Neural-network predictions for possibly hypothetical materials (not calculations):

Compound	Functional	Density [g cm⁻³]
amorphous Ge29Te60Se11	an ML model of a learned potential	5.1
a-La₂₆.₄Si₁₃O₅₀.₃N₁₀.₃	an ML model of a learned potential	5.3